Estimated by a model fitted to DFT

| Compound | Theory | Ideal work of separation [J/m^2] |
|---|---|---|
| fcc Rh(110) grown on bcc Ra(110) | ML-predicted r²SCAN+rVV10 | 2.7 |
| P21/c Pt5Se4(001) on P6/mmm YSi2(10-11) | ML-predicted r²SCAN+rVV10 | 1.6 |